These calculated values have been blurred a little, so none is exact.

[approximate r2SCAN+rVV10 with HSE06 band edges] The barrier height Φ_Bn for Pa (110) on a PbSe (111) substrate (remark: this method failed a lab check: a barrier's change between two metals on one substrate) is -0.60 eV.
Approximate r2SCAN with HSE06 band edges predicts the barrier height Φ_Bn for LaPd5 on Ga2AsP(001) (remark: this method failed its lab check) to be 1.39 eV.
If you need the barrier height Φ_Bn for ZrSi2/Ga2AsSb (001) (remark: this method failed a lab check: a barrier's change between two contacts on one III–V crystal; this method failed a lab check: a barrier's change between two nitrides or other such compounds on Si or Ge), approximate r2SCAN with HSE06 band edges gives 0.15 eV.
With exchange and correlation described by approximate r2SCAN+rVV10 with HSE06 band edges, the barrier height Φ_Bn for Ir(001) on LaOCl(001) (matlockite structure) is 1.92 eV.
Within approximate r2SCAN with HSE06 band edges, the barrier height Φ_Bn for Y3Si5/Si (111), with Ga segregated at the interface (remark: this method failed its lab check) comes to 0.9 eV.
Property: barrier height Φ_Bn; system: V3S (101) on an InNbO4 (010) substrate (remark: this method failed a lab check: a barrier's change between two metals on one substrate); approximate r2SCAN+rVV10 with HSE06 band edges value: about 0.67 eV.
For the barrier height Φ_Bn for RhGe/GaP (110) (remark: this method failed a lab check: a barrier's change between two contacts on one III–V crystal; this method failed a lab check: a barrier's change between two nitrides or other such compounds on Si or Ge), the approximate r2SCAN with HSE06 band edges value is about 1.94 eV.
Evaluating the barrier height Φ_Bn for ScZn on ZnO(0001) (remark: this method failed its lab check) with approximate r2SCAN with HSE06 band edges gives 0.52 eV.
Approximate r2SCAN+rVV10 with HSE06 band edges barrier height Φ_Bn for Co (0001)/YAlO3 (010): 4.11 eV.
For Pm-3m SrMg(111) on R-3m Al4C3(0001) (remark: this method failed a lab check: a barrier's change between two metals on one substrate), the barrier height Φ_Bn expected from approximate r2SCAN+rVV10 with HSE06 band edges is about 0.9 eV.
For the barrier height Φ_Bn of YAg on CdZnTe2(001) (remark: this method failed its lab check), approximate r2SCAN with HSE06 band edges yields about 0.43 eV.
Estimated barrier height Φ_Bn for ZrW2/4H-SiC (0001) (remark: this method failed its lab check) (approximate r2SCAN with HSE06 band edges): about 1.70 eV.
